Surrogate-model predictions

[ML-predicted HSE06] SiC, interstitial As atom [-1], 4H: hopping barrier for long-range diffusion = 1.67 eV
[ML-predicted r2SCAN] BAs, H atom at an interstitial site carrying total charge -1, zinc-blende: migration barrier = 0.97 eV
[ML-r2SCAN] β-Si3N4, P in interstitial configuration in the +3 charge state: kinetic barrier to long-range diffusion = 0.67 eV
[surrogate r2SCAN] Ta [Im-3m], F in interstitial configuration, bcc: migration energy = 0.79 eV